compound; method; remark; φBn [eV]
Sb2TeSe2 (0001) with a Sr3SnO (100) overlayer; ML-r2SCAN+rVV10 with HSE06 band edges; this method failed a lab check; -0.22